These calculated values have been blurred a little, so none is exact

With approximate hybrid DFT (HSE06), we obtain for a pair made of a scandium-on-titanium substitution and a strontium vacancy (Sc_Ti–V_Sr) in tetragonal strontium titanate (remark: sensitive to the host's soft mode; the perfect host can distort, which the reference lacks; the host may rearrange around Sc_Ti–v_Sr(0); the host may rearrange around v_Sr(0)) a binding energy (positive if they attract) (between neutral defects) of 0.83 eV.
Calculations on a pair made of a silicon-on-yttrium substitution and an yttrium vacancy (Si_Y–V_Y) in cubic yttrium oxide with approximate hybrid DFT (HSE06) (remark: the host may rearrange around Si_Y–v_Y(+1)) yield a binding energy (positive if they attract) (Si_Y(+1) + v_Y(0) → Si_Y–v_Y(+1)) of 1.4 eV.
Calculations on a pair made of a magnesium-on-hafnium substitution and a scandium-on-hafnium substitution (Mg_Hf–Sc_Hf) in m-hafnium oxide with approximate hybrid DFT (HSE06) (remark: the host may rearrange around Mg_Hf–Sc_Hf(+1); the host may rearrange around Mg_Hf(+1)) yield a binding energy (positive if they attract) (Mg_Hf(+1) + Sc_Hf(0) → Mg_Hf–Sc_Hf(+1)) of 0.51 eV.
Calculations on a pair made of a carbon-on-silicon substitution and a sulfur-on-oxygen substitution (C_Si–S_O) in quartz (silica) in P3_221 with approximate hybrid DFT (HSE06) (remark: C_Si–S_O can rearrange into a lower defect) yield a binding energy (positive if they attract) (C_Si(0) + S_O(0) + e⁻ → C_Si–S_O(-1)) of 1.53 eV.
With approximate hybrid DFT (HSE06), we obtain for a pair made of a fluorine-on-oxygen substitution and a lanthanum vacancy (F_O–V_La) in hexagonal lanthanum oxide in P-3m1 (remark: F_O–v_La can rearrange into a lower defect; a level of F_O(0) may be missing) a binding energy (positive if they attract) (F_O(0) + v_La(-3) → F_O–v_La(-3)) of 0.04 eV.
With approximate hybrid DFT (HSE06), we obtain for C on N's site next to a vacancy of N in beta-Si3N4 in P63/m a binding energy (positive if they attract) (C_N(-1) + v_N(-1) → C_N–v_N(-2)) of -0.02 eV.
Calculations on a pair made of a manganese-on-gallium substitution and a lithium interstitial (Mn_Ga–Li_i) in gallium nitride with approximate hybrid DFT (HSE06) yield a binding energy (positive if they attract) (Mn_Ga(+1) + Li_i(+1) → Mn_Ga–Li_i(+2)) of -0.56 eV.
With approximate hybrid DFT (HSE06), we obtain for a pair made of a scandium-on-zirconium substitution and a silicon-on-zirconium substitution (Sc_Zr–Si_Zr) in monoclinic zirconia (remark: the host may rearrange around Sc_Zr–Si_Zr(+2); the host may rearrange around Sc_Zr(+1)) a binding energy (positive if they attract) (Sc_Zr(+1) + Si_Zr(+1) → Sc_Zr–Si_Zr(+2)) of -0.12 eV.